Machine-learning estimates, not calculations

When Pbam Ru5Si3(010) on Pm-3m TiIr3(110) is calculated with ML-estimated r2SCAN+rVV10, the interfacial work of separation is 6.24 J m-2.